Rough figures, taken from calculations and perturbed at random.

At the approximate r2SCAN level, the E_seg (relative to bulk Si₀.₅Ge₀.₅) for an interstitial O atom at the Si₀.₅Ge₀.₅-on-Si(111) interface (0.65 x 10^14 cm^-2) (remark: the alloy is an ordered stand-in) is about 0.05 eV.
The segregation energy from bulk Ge obtained with approximate HSE06 for Al substituting for Ge at the interface between GaAs and the Ge(001) substrate (1.55 x 10^14 cm^-2) is about -0.8 eV.
For Te substituting for As at the In₀.₅Al₀.₅As/In₀.₅Ga₀.₅As(001) heterointerface (1.44 x 10^14 cm^-2), approximate HSE06 gives the E_seg (relative to bulk In₀.₅Ga₀.₅As) as about 0.0 eV.
In approximate r2SCAN, the E_seg (relative to bulk GaAs) associated with Te substituting for As at the In₀.₂₅Ga₀.₇₅As/GaAs(001) heterointerface (1.56 x 10^14 cm^-2) is about 0.0 eV.
For H_i at the In₀.₅Ga₀.₅As/InP(001) heterointerface (1.43 x 10^14 cm^-2), the E_seg (relative to bulk InP) expected from approximate r2SCAN is 0.02 eV.
As for Cl_i at the In₀.₅Ga₀.₅As/InP(001) heterointerface (1.43 x 10^14 cm^-2) (remark: a nearly equal site gives another shift), the E_seg (relative to bulk In₀.₅Ga₀.₅As) with approximate HSE06 comes out at about 0.16 eV.
